{"compound": "triclinic C15H9BrClN2O3Re", "space_group": "P-1", "system": "absolute temperature 300 K", "method": "ML-r²SCAN", "phonon thermal conductivity of the isotopically pure crystal [W/m·K]": 1.27}
{"compound": "Ni", "space_group": "Fm-3m", "system": "dilute Mn solute", "method": "ML-r²SCAN", "solution enthalpy referenced to the pure solute element [eV]": -0.43}
{"compound": "monoclinic K2LiAsO4", "space_group": "C2/m", "method": "ML-HSE", "static ε_r": 7.6}
{"compound": "AlxGa1−xN (x = 0.4375)/In0.0625Al0.1875Ga0.75N heterojunction grown on GaN(0001)", "method": "ML-HSE06+SOC", "remark": "this method failed a lab check", "ΔE_c (In0.0625Al0.1875Ga0.75N relative to Al0.4375Ga0.5625N) [eV]": -0.48}
{"compound": "film of orthorhombic ScGe(001) on orthorhombic InGaN2(010) [wurtzite (10-10)]", "method": "ML-r2SCAN+rVV10 with HSE06 band edges", "remark": "this method failed a lab check", "φ_Bn [eV]": -0.13}
{"compound": "hexagonal MgS2O7 (magnesium pyrosulfate)", "space_group": "P6_3", "method": "ML-r²SCAN", "remark": "without LO-TO splitting", "maximum zone-center phonon frequency (no LO-TO splitting) [1/cm]": 1358}
{"compound": "cubic Be8BC3 (211) surface", "space_group": "Pm-3m", "method": "ML-r²SCAN", "work function φ [eV]": 3.90}
{"compound": "monoclinic TeS5", "space_group": "C2", "system": "Cl incorporated on the S sublattice (Cl_S)", "method": "ML-r2SCAN+rVV10 with HSE06 band edges", "remark": "further charges may be stable", "acceptor ionization energy (1−/0) [eV]": 1.24}